Surrogate-model predictions

At the ML-predicted r²SCAN+rVV10 level, the Pnma LaInO₃ (100)/Pnma LaRhO₃ (100) interface shows an ideal work of separation of 3.12 J/m2.